Surrogate-model predictions

We ran ML-predicted r²SCAN+rVV10 on Fm-3m Ir(110) on P43212 Cu2S(101) (remark: this method failed a lab check: work of separation) and found that its work per unit area to separate the interface into two free surfaces is 3 J/m^2.

We ran ML-predicted r²SCAN+rVV10 on iridium(111) deposited on pentamolybdenum trisilicide (101) (remark: this method has passed no lab check, and failed one on pairs that react) and found that its reversible work per unit area to separate the interface into two free surfaces is 5 J/m^2.

When I4/mcm Zr2Ni(110) on Im-3m K(110) is calculated with ML-predicted r²SCAN+rVV10, the work per unit area to separate the interface into two free surfaces is 0.9 J/m^2.

When rhombohedral NaInSe$_{2}$(11$\bar{2}$0) with a tetragonal titanium aluminide (110) overlayer is calculated with ML-predicted r²SCAN+rVV10 (remark: this method failed a lab check: work of separation), the work per unit area to separate the interface into two free surfaces is 1.7 J/m^2.